ML-DFT (r2SCAN) predicts that a largely disordered ZnZr/amorphous HfO2 stack (remark: a learned potential made the glass) has an unrelaxed Wad of 3.31 J m⁻². ML-DFT (r2SCAN) predicts that OsRu on amorphous HfSiO4 with 2 O/nm² between them (remark: a learned potential made the glass) has an unrelaxed Wad of 1.07 J m⁻². ML-DFT (r2SCAN) predicts that an In3Ni/amorphous Al2O3 stack, with 7 O/nm² at the interface (remark: a learned potential made the glass) has an unrelaxed Wad of 2.38 J m⁻². ML-DFT (r2SCAN) gives a crystalline Nb3TaN4/amorphous Al2O3 stack, with 7 O/nm² at the interface (remark: a learned potential made the glass) an unrelaxed Wad of 3.51 J m⁻². ML-DFT (r2SCAN) gives a crystalline Mo/amorphous ZrO2 stack (remark: a learned potential made the glass) an unrelaxed Wad of 2.42 J m⁻². ML-DFT (r2SCAN) predicts that Zn3W on amorphous ZrO2 (remark: a learned potential made the glass) has an unrelaxed Wad of 1.04 J m⁻². ML-DFT (r2SCAN) gives a W3In/amorphous HfO2 stack, with 7 O/nm² at the interface (remark: a learned potential made the glass) an unrelaxed Wad of 2.36 J m⁻². ML-DFT (r2SCAN) gives a Zr3Sb/amorphous SiO2 stack (remark: a learned potential made the glass) an unrelaxed Wad of 1.21 J m⁻². ML-DFT (r2SCAN) gives a Cr3Re/amorphous Al2O3 stack (remark: a learned potential made the glass) an unrelaxed Wad of 2.53 J m⁻². ML-DFT (r2SCAN) gives a crystalline Zr3WN4/amorphous HfO2 stack (remark: a learned potential made the glass) an unrelaxed Wad of 1.77 J m⁻². ML-DFT (r2SCAN) gives a Ti3Pt/amorphous ZrO2 stack (remark: a learned potential made the glass) an unrelaxed Wad of 4.12 J m⁻². ML-DFT (r2SCAN) gives a Mo3Ir/amorphous Al2O3 stack (remark: a learned potential made the glass) an unrelaxed Wad of 2.38 J m⁻². ML-DFT (r2SCAN) predicts that crystalline RhW on amorphous ZrO2 with 7 O/nm² between them (remark: a learned potential made the glass) has an unrelaxed Wad of 2.45 J m⁻². ML-DFT (r2SCAN) gives a Hf3Au/amorphous ZrO2 stack (remark: a learned potential made the glass) an unrelaxed Wad of 4.03 J m⁻². ML-DFT (r2SCAN) predicts that Ru3Si on amorphous HfSiO4 (remark: a learned potential made the glass) has an unrelaxed Wad of 0.99 J m⁻². ML-DFT (r2SCAN) predicts that Y3Au on amorphous Al2O3 with 4.5 O/nm² between them (remark: a learned potential made the glass) has an unrelaxed Wad of 3.46 J m⁻². ML-DFT (r2SCAN) gives a Fe3Mo/amorphous SiO2 stack (remark: a learned potential made the glass) an unrelaxed Wad of 1.66 J m⁻². ML-DFT (r2SCAN) gives a SrRu/amorphous Al2O3 stack (remark: a learned potential made the glass) an unrelaxed Wad of 1.97 J m⁻². ML-DFT (r2SCAN) predicts that a TiCo/amorphous ZrO2 stack (remark: a learned potential made the glass) has an unrelaxed Wad of 3.65 J m⁻². ML-DFT (r2SCAN) predicts that AlCa on amorphous HfSiO4 with 7 O/nm² between them (remark: a learned potential made the glass) has an unrelaxed Wad of 2.19 J m⁻². ML-DFT (r2SCAN) gives a SbRu/amorphous Al2O3 stack, with 4.5 O/nm² at the interface (remark: a learned potential made the glass) an unrelaxed Wad of 1.58 J m⁻². ML-DFT (r2SCAN) gives a crystalline CuTc/amorphous Al2O3 stack, with 4.5 O/nm² at the interface (remark: a learned potential made the glass) an unrelaxed Wad of 2.02 J m⁻². ML-DFT (r2SCAN) predicts that a Ti3Zr/amorphous SiO2 stack (remark: a learned potential made the glass) has an unrelaxed Wad of 3.45 J m⁻². ML-DFT (r2SCAN) gives a La3W/amorphous Al2O3 stack (remark: a learned potential made the glass) an unrelaxed Wad of 2.90 J m⁻². ML-DFT (r2SCAN) gives W3Cr on amorphous Al2O3 (remark: a learned potential made the glass) an unrelaxed Wad of 2.49 J m⁻². ML-DFT (r2SCAN) predicts that a crystalline Ru3VC4/amorphous HfO2 stack, with 7 O/nm² at the interface (remark: a learned potential made the glass) has an unrelaxed Wad of 2.67 J m⁻². ML-DFT (r2SCAN) gives a crystalline Hf3ZrN4/amorphous ZrO2 stack (remark: a learned potential made the glass) an unrelaxed Wad of 2.94 J m⁻². ML-DFT (r2SCAN) gives Be3Hf on amorphous Al2O3 (remark: a learned potential made the glass) an unrelaxed Wad of 3.06 J m⁻². ML-DFT (r2SCAN) gives a Be3Nb/amorphous HfO2 stack (remark: a learned potential made the glass) an unrelaxed Wad of 3.26 J m⁻². ML-DFT (r2SCAN) gives a TiSi3/amorphous ZrO2 stack (remark: a learned potential made the glass) an unrelaxed Wad of 1.84 J m⁻². ML-DFT (r2SCAN) gives a crystalline IrMo/amorphous HfO2 stack, with 2 O/nm² at the interface (remark: a learned potential made the glass) an unrelaxed Wad of 2.91 J m⁻². ML-DFT (r2SCAN) gives a crystalline Y3AlC4/amorphous ZrO2 stack (remark: a learned potential made the glass) an unrelaxed Wad of 3.40 J m⁻².